ML-r²SCAN predicts that the (100) surface of Ni2Ga2O5 in P2 has an IP of 5.55 eV.
ML-r²SCAN predicts that the (001) surface of GaAgPtSe3 in P212121 has an IP of 5.47 eV.
ML-r²SCAN predicts that the (001) surface plane of Cd₂Mg₄Br₃F₉ in Cc has an IP of 7.54 eV.
ML-r²SCAN gives the (100) surface plane of AuNiNa₂O₂ in Fmmm an IP of 3.26 eV.
ML-r2SCAN+rVV10 gives the (10-1) surface of CuGa3P2S2 in Pm an IP of 5.24 eV.
ML-r2SCAN+rVV10 gives the (011) surface plane of Al₇Ba₃As₂N₉ in P1 an IP of 3.03 eV.
ML-r²SCAN predicts that the (10-2) surface plane of ordered ZnIn₃Si₀.₇₅Sn₀.₂₅P₅ in C2/m has an IP of 5.32 eV.
ML-r2SCAN+rVV10 predicts that the (0001) surface of As3Sc3Pt2Se13 in P312 has an IP of 5.92 eV.
ML-r²SCAN gives the (001) surface of Ca2InTaO6 in P21/c an IP of 5.31 eV.
ML-r²SCAN predicts that the (001) surface plane of RbSi₄Ta₂N₉ in Cmcm has an IP of 3.40 eV.
ML-r²SCAN gives the (12-32) surface plane of alpha-dirhodium trioxide an IP of 5.14 eV.
ML-r²SCAN gives the (10-3) surface plane of TaBiZn₂O₆ in P2₁ an IP of 6.33 eV.